Surrogate-model predictions

At the surrogate r2SCAN+rVV10 level, P21 HfZrO4(001) [ferroelectric hafnia (100)] on P-421m BaSe3(001) shows a work of separation W_sep of 0.6 J/m².
According to surrogate r2SCAN+rVV10, tetragonal tin (101) on top of orthorhombic platinum dioxide (010) (remark: this method failed a lab check: work of separation) has a work of separation W_sep of 2.9 J/m².
At the surrogate r2SCAN+rVV10 level, Pnma ThSe2(100) on Cmce P(010) shows a work of separation W_sep of 0.2 J/m².
According to surrogate r2SCAN+rVV10, gold (111)/calcium oxide (110) (remark: this method failed a lab check: a work of adhesion's change between two substrates) has a work of separation W_sep of 1.1 J/m².